Q: What does ML-r2SCAN give for InPd4Sn6 (space group I-42m)?
A: The cell volume per atom is 22 A^3/atom.

Q: What does ML-r²SCAN+U give for Ca2Ni3O8 (space group R-3m)?
A: The cell volume per atom is 11 A^3/atom.

Q: What does ML-r2SCAN give for B2BaO8Si2 (space group C2/c)?
A: The cell volume per atom is 11 A^3/atom.

Task: estimate the ML-r²SCAN+rVV10 result for Cu2CdPb2O4 (space group P1).
Answer: cell volume per atom 16 A^3/atom

Q: What does ML-HSE06 give for Cu3MgNi4O48P16 (space group C2)?
A: The cell volume per atom is 12 A^3/atom.

Task: estimate the ML-r²SCAN+U result for Cu4O6Se2Ti3 (space group R-3m).
Answer: cell volume per atom 13 A^3/atom

Task: estimate the ML-r²SCAN+rVV10 result for I8K2Sr3 (space group C2/m).
Answer: cell volume per atom 48 A^3/atom

Task: estimate the ML-r2SCAN result for Al2CoGa (space group P1).
Answer: cell volume per atom 14 A^3/atom

Task: estimate the ML-r2SCAN result for Sc2PdB3Ge3Mn (space group P3).
Answer: cell volume per atom 14 A^3/atom

Task: estimate the ML-r2SCAN result for eta-Al2NiOTi3.
Answer: cell volume per atom 13 A^3/atom

Task: estimate the ML-LDA result for InLa2Rh2 (space group P4/mbm).
Answer: cell volume per atom 22 A^3/atom

Task: estimate the ML-r²SCAN+rVV10 result for C14H14N4O6 (space group P-1).
Answer: cell volume per atom 8.9 A^3/atom